Surrogate-model predictions for real and hypothetical materials

compound, symmetry, method, smallest principal value of unscreened ħω_p [eV]
PdAgI2, P21/m, ML-r2SCAN meta-GGA, 0.91